All results below come from a machine-learned surrogate that estimates what the named method would give; none is a calculation or measurement. Some random noise has been added.

The surrogate HSE06 data give the binding energy (separated minus paired, all defects neutral) for BeO containing Pt occupying one Be site and In occupying one Be site as nearest neighbours as about 1.43 eV.
Note on substitutional Sn on the Ga site and an interstitial F atom side by side in GaAs (remark: all defects neutral): pair binding energy with surrogate HSE06 is 1.8 eV.
The surrogate HSE06 functional places the binding energy (energy released when two neutral defects form a neutral pair) for the nearest-neighbour pair of Te on the Si sublattice and Br at a site normally held by Si in Si at about 2.20 eV.
With exchange and correlation described by surrogate HSE06, the binding energy (drop in energy from two distant neutral defects to one neutral pair) for the Co_i defect and one Ca atom in place of a host Ge atom side by side in SiGe (F-43m) is 2.2 eV.
Surrogate HSE06 predicts the pair stabilization energy (energy saved by combining two neutral defects into a neutral complex) for the Fe-on-Si substitution with a single Pd atom replacing Si as its nearest neighbour in SiGe (F-43m) to be 0.5 eV.
Result for Sb occupying one Ge site at the buried interface of Ir2Si (Co2Si type)-covered Ge(110) (remark: an idealized interface), surrogate r2SCAN level, dopant segregation energy (positive if the dopant prefers the semiconductor interior to every interface site): -1.4 eV.
Surrogate HSE06 binding energy for a defect pair in Ge with the Hf_i defect next to an extra Hf atom between lattice sites (remark: all defects neutral): about 1.71 eV.
The surrogate HSE06 value of the defect binding energy (pair and separate parts all uncharged, positive means bound) for H at a site normally held by O adjacent to Te substituting for O in HfSiO4 is about 0.4 eV.
